Predictions of a model fitted to DFT

[ML-r2SCAN+rVV10 with HSE06 band edges] cubic ScN (100)/trigonal La2O2S (0001) interface: valence band discontinuity ΔEv (positive if higher in ScN) = 1.68 eV
[ML-r2SCAN+rVV10 with HSE06 band edges] Fm-3m LuN(100) on P-4m2 HgCdTe2(100) [zincblende (110)]: valence band discontinuity ΔEv (positive if higher in LuN) = 0.05 eV
[ML-r2SCAN+rVV10 with HSE06 band edges] R-3m Ba3As2O8(01-12) on R-3 MgTiO3(0001), fit 2: valence band discontinuity ΔEv (positive if higher in Ba3As2O8) = -0.10 eV
[ML-r2SCAN+rVV10 with HSE06 band edges] hexagonal MoS2 (0001)/rhombohedral CuRhO2 (01-12) interface: valence band discontinuity ΔEv (positive if higher in MoS2) = 0.17 eV
[ML-r2SCAN+rVV10 with HSE06 band edges] F-43m InP(110) on Cmcm Gd3NbO7(100) (remark: 4f levels left out): valence band discontinuity ΔEv (positive if higher in InP) = 2.55 eV
[ML-r2SCAN+rVV10 with HSE06 band edges] P63/mmc WS2(0001) on Pnma YScO3(110): valence band discontinuity ΔEv (positive if higher in WS2) = 0.71 eV
[ML-r2SCAN+rVV10 with HSE06 band edges] cubic Si (110)/tetragonal BaCu2O2 (001) interface, fit 2: valence band discontinuity ΔEv (positive if higher in Si) = 0.72 eV
[ML-r2SCAN+rVV10 with HSE06 band edges] Fm-3m CaF2(110) on P-3m1 MgAl2C2(10-11): valence band discontinuity ΔEv (positive if higher in CaF2) = -6.48 eV